Machine-learning estimates, not calculations

| crystal | symmetry | case | theory | result |
|---|---|---|---|---|
| polar orthorhombic HfO$_2$ | Pca2$_1$ | hydrogen–fluorine defect pair (H$_{i}$–F$_{i}$) | surrogate HSE06 | pairing energy (energy released on pairing) for (F$_{i}$–H$_{i}$)$^{1+}$ formed from F$_{i}^{0}$ + H$_{i}^{1+}$ 0.2 eV |
| 3C-SiC | F$\bar{4}$3m | tantalum hopping between interstitial positions, 5+ charge state | ML-predicted r²SCAN | migration barrier 3.19 eV |